According to ML-r2SCAN+rVV10, orthorhombic CrLiRb2S4 (Fddd) has a shear modulus of 8.9 GPa.